These calculated values have been blurred a little, so none is exact.

Next is vacancy-assisted diffusion of substitutional vanadium on niobium sites in Nb (Im-3m, bcc), where approximate DFT (r2SCAN) puts the monovacancy formation energy at about 2.60 eV.
With the approximate DFT (r2SCAN) functional, the barrier to long-range migration in three dimensions for vacancy-assisted diffusion of substitutional lanthanum on boron sites in AsB (F-43m, zinc-blende, q=-3) works out to 3.34 eV.
In the approximate hybrid DFT (HSE06) description of Au on Si's site next to interstitial Fe in diamond cubic Si (Fd-3m), the (0/1−) acceptor level below the conduction band is about 0.2 eV.
Approximate DFT (r2SCAN) Q (diffusion) for vacancy-assisted diffusion of substitutional ruthenium on titanium sites in Ti (P6_3/mmc, hcp): about 2.1 eV.
Q: What is the approximate DFT (r2SCAN) E_m (3D, upper bound) for migration of the magnesium interstitial in OZn (P6_3mc, wurtzite, q=+2)? A: 1.16 eV.
The short answer is that the approximate DFT (r2SCAN) lowest obtained energy ΔE_min at 3.85 Å defect spacing and charge +1, measured from the closest-pair configuration for the C_Si–Bi_Si complex in Si-I is -0.33 eV.
We consider vacancy-assisted diffusion of substitutional sulfur on silicon sites in CSi (P6_3mc, 4H, q=+1, unpaired electrons: 1), for which the approximate DFT (r2SCAN) peak energy of the highest guest-atom jump is 0.79 eV.
What does approximate DFT (r2SCAN) give for the Gibbs free energy of grain boundary segregation of a solid solution of molybdenum in platinum at a temperature of 700 K? -0.03 eV.
The approximate hybrid DFT (HSE06) number for the (2+/0) transition level above the valence band of the S_N–O_N complex in zincblende BN is 4.1 eV.
For a system consisting of the Cu Σ11(113) grain boundary with C at interstitial site 1, C substituted at the loose site and S substituted at the tight site in a 3-fold supercell, the approximate r2SCAN (VASP, on a learned potential's structure, coarse mesh) segregation energy per defect is -0.8 eV.
For the ΔΦ_Bn for Ga for Ge in the film (site 13, with 8 Ti and 1 Si as neighbours) at a contact of amorphous Ti0.50(Si,Ge)0.50 on Si0.5Ge0.5, sample 3, the approximate HSE06 + SOC value is -0.02 eV.
